Predictions of a model fitted to DFT for possibly hypothetical materials (not calculations)

| crystal | space group | case | theory | remark | result |
|---|---|---|---|---|---|
| nickel(111) bonded to tellurium dioxide (101) | - | - | ML-r²SCAN+rVV10 with HSE06 band edges | - | electron barrier 1.76 eV |
| monoclinic RbAsS2 | C2/c, no. 15 | temperature: 300 | ML-r²SCAN+rVV10 | - | mean lattice thermal conductivity with one isotope of each element at 300 K by the Boltzmann equation in r2SCAN 0.75 W/(m K) |
| triclinic TiSi2Bi2O9 | P1, no. 1 | - | ML-r2SCAN | - | energy of formation -2.47 eV/atom |
| cubic AcAs6 (111) | Pm-3m, no. 221 | - | ML-r2SCAN | - | work function 4.15 eV |
| cubic CaSe | Fm-3m, no. 225 | substitutional La on the Ca site (La(Ca)) | ML-r²SCAN+rVV10 with HSE06 band edges | further charges may be stable | transition level above valence band (+1/0) 2.94 eV |
| Hf2Mn2Ga3Pt | P63/mmc | - | ML-r2SCAN | - | shear modulus 74 GPa |
| orthorhombic EuGdCuO4 | Pmmm, no. 47 | - | ML-r²SCAN+U | - | mean electron mass 3.1 m_e |
| monoclinic C18H32SnN6O8 | C2, no. 5 | substitutional P on the O site (P(O)) | ML-r²SCAN+rVV10 with HSE06 band edges | further charges may be stable | transition level above valence band (+1/0) 1.96 eV |